Estimates, from a fitted model

# ML-estimated formation enthalpy [eV atom⁻¹]; ML-estimated bulk modulus B [gigapascals]; ML-estimated thermal conductivity [W/(m K)]
CuK3F5 = -2.65, 35.5, 1.92
Rb2LaAgCl6 = -2.14, 23.1, 0.461
Tm2B3H15 = -0.30, 37.3, 3.02
Al12Mn17 = -0.25, 109, 15.3
niobium diphosphide (C2/m, monoclinic) = -0.77, 179, 17.0
Rh2GaTi = -0.88, 212, 19.4
V2Sc = -0.02, 105, 14.7
Cd2N6 (P21/c, monoclinic) = 0.53, 37.4, 2.87
Ni0.513Mn0.0246Fe2.4374O4 = -1.65, 194, 7.8
Gd2Cu2O5 = -2.46, 113, 3.01
GaNi2 = -0.36, 174, 27.2
Ce2S2O9 = -2.69, 75, 3.09
Y12ZnSe19 = -2.06, 62, 1.51
Sr2NiSe3O9 = -1.77, 51, 1.63
FeGa2Li4S6 = -1.21, 47.0, 2.32
VLiCaO4 = -2.82, 71, 3.92